Machine-learning estimates, not calculations

With estimated r2SCAN+rVV10, we obtain for monoclinic CuAl(10-1) with an orthorhombic ScGe2(021) overlayer a work of separation (WoS) of 2.1 J/m².

Calculations on cubic Li2Te(110) with a tetragonal BaHI(001) overlayer with estimated r2SCAN+rVV10 yield a work of separation (WoS) of 0.2 J/m².

With estimated r2SCAN+rVV10, we obtain for tetragonal Ti5Si4(100) with an orthorhombic Cu2SnTe3(010) overlayer a work of separation (WoS) of 2 J/m².

Calculations on fcc Cu(100) with a body-centered cubic Nb(110) overlayer with estimated r2SCAN+rVV10 yield a work of separation (WoS) of 3.7 J/m².

Calculations on orthorhombic TlF3(010) with a tetragonal TaMoN(001) overlayer with estimated r2SCAN+rVV10 (remark: this method failed a lab check: work of separation) yield a work of separation (WoS) of 4.1 J/m².

With estimated r2SCAN+rVV10, we obtain for loellingite FeAs2(001) with an orthorhombic CaH2(001) overlayer a work of separation (WoS) of 1.4 J/m².

Calculations on monoclinic Pd5B2(201) with a CsCl-type TiRe(110) overlayer with estimated r2SCAN+rVV10 yield a work of separation (WoS) of 4.5 J/m².

Calculations on rhombohedral LiRhO2(0001) with a cubic NdB6(111) overlayer with estimated r2SCAN+rVV10 (remark: this method failed a lab check: work of separation) yield a work of separation (WoS) of 1.2 J/m².

With estimated r2SCAN+rVV10, we obtain for cubic Mg2Si(110) with an antifluorite Ir2P(110) overlayer (remark: this method failed a lab check: work of separation) a work of separation (WoS) of 3 J/m².

With estimated r2SCAN+rVV10, we obtain for cubic CdSe(100) with a cuprite Cu2O(110) overlayer a work of separation (WoS) of 1.4 J/m².

Calculations on Al(111) on In2O3(01−12) (corundum structure) with estimated r2SCAN+rVV10 (remark: this method failed a lab check: a work of adhesion's change between two substrates) yield an interfacial cleavage energy of 2.1 J/m².

Calculations on cubic ZrO2(111) with a hexagonal WSe2(0001) overlayer with estimated r2SCAN+rVV10 yield a work of separation (WoS) of 0.4 J/m².

With estimated r2SCAN+rVV10, we obtain for CoAl(110) deposited on YVO4(110) (zircon structure) (remark: this method failed a lab check: a work of adhesion's change between two substrates) an interfacial cleavage energy of 1.2 J/m².

With estimated r2SCAN+rVV10, we obtain for cubic RhSi(110) with a γ-Ni(111) overlayer a work of separation (WoS) of 3.8 J/m².

With estimated r2SCAN+rVV10, we obtain for pyroxene-type BiGaO3(001) with a tetragonal Cr5B3(101) overlayer (remark: this method failed a lab check: work of separation) a work of separation (WoS) of 2.4 J/m².

With estimated r2SCAN+rVV10, we obtain for tetragonal BaCu2O2(001) with an orthorhombic FeP2(101) overlayer a work of separation (WoS) of 1.7 J/m².